According to ML-r2SCAN+rVV10 with HSE06 band edges, Pbam PbZrO3(100) on Fm-3m RbI(100) has a valence offset (film less substrate) of 0.63 eV. According to ML-r2SCAN+rVV10 with HSE06 band edges, orthorhombic Ge<sub>2</sub>ON<sub>2</sub>(100) on a monoclinic Te<sub>2</sub>O<sub>5</sub>(10-1) substrate, fit 2 has a valence offset (film less substrate) of 0.12 eV. At the ML-r2SCAN+rVV10 with HSE06 band edges level, orthorhombic Ba<sub>3</sub>P<sub>4</sub>(110) on a cubic ZnAl<sub>2</sub>O<sub>4</sub>(110) substrate shows a valence offset (film less substrate) of 3.73 eV. At the ML-r2SCAN+rVV10 with HSE06 band edges level, orthorhombic MgGeN<sub>2</sub>(010) on a HfO<sub>2</sub>(001) (Pbca) substrate, fit 3 shows a valence offset (film less substrate) of 1.24 eV. According to ML-r2SCAN+rVV10 with HSE06 band edges, cubic RbF(100) on a tetragonal Zn<sub>3</sub>P<sub>2</sub>(001) substrate has a valence offset (film less substrate) of -5.77 eV. At the ML-r2SCAN+rVV10 with HSE06 band edges level, tetragonal Rb<sub>2</sub>CaH<sub>4</sub>(001) on a cubic La<sub>2</sub>Hf<sub>2</sub>O<sub>7</sub>(110) substrate shows a valence offset (film less substrate) of 1.32 eV. At the ML-r2SCAN+rVV10 with HSE06 band edges level, tetragonal SrWO<sub>4</sub>(112) on a monoclinic InGa<sub>3</sub>N<sub>4</sub>(010) [wurtzite (11-20)] substrate shows a valence offset (film less substrate) of -2.29 eV. According to ML-r2SCAN+rVV10 with HSE06 band edges, tetragonal SnO<sub>2</sub>(100) on a cubic Ho<sub>2</sub>O<sub>3</sub>(100) substrate (remark: 4f levels left out) has a valence offset (film less substrate) of -1.18 eV. At the ML-r2SCAN+rVV10 with HSE06 band edges level, cubic BeS(110) on an orthorhombic LaScO<sub>3</sub>(100) substrate shows a valence offset (film less substrate) of 1.64 eV. At the ML-r2SCAN+rVV10 with HSE06 band edges level, trigonal AlAsO<sub>4</sub>(0001) on a tetragonal TeO<sub>2</sub>(101) substrate shows a valence offset (film less substrate) of -1.54 eV. At the ML-r2SCAN+rVV10 with HSE06 band edges level, orthorhombic AgCu<sub>2</sub>PS<sub>4</sub>(110) on an orthorhombic CsS(101) substrate shows a valence offset (film less substrate) of -0.40 eV. At the ML-r2SCAN+rVV10 with HSE06 band edges level, Fm-3m CaS(100) on Fm-3m HgF2(100) shows a valence offset (film less substrate) of 1.68 eV. At the ML-r2SCAN+rVV10 with HSE06 band edges level, cubic CdF<sub>2</sub>(110) on a tetragonal Ca<sub>4</sub>Bi<sub>2</sub>O(001) substrate shows a valence offset (film less substrate) of -5.50 eV. According to ML-r2SCAN+rVV10 with HSE06 band edges, P4mm BaTiO3(100) on P-31m Li2ZrF6(10-10) has a valence offset (film less substrate) of 3.78 eV. At the ML-r2SCAN+rVV10 with HSE06 band edges level, F-43m BN(110) on R-3m RbLaO2(0001) shows a valence offset (film less substrate) of -3.55 eV. At the ML-r2SCAN+rVV10 with HSE06 band edges level, orthorhombic Ag<sub>3</sub>PS<sub>4</sub>(100) on a tetragonal BaCu<sub>2</sub>O<sub>2</sub>(100) substrate shows a valence offset (film less substrate) of -0.67 eV.